Surrogate-model predictions

## Pm-3m PdCu3(100) on P63/mmc Mg(10-11)
ML-estimated r²SCAN+rVV10 results
work of interfacial separation: 2.82 J m⁻²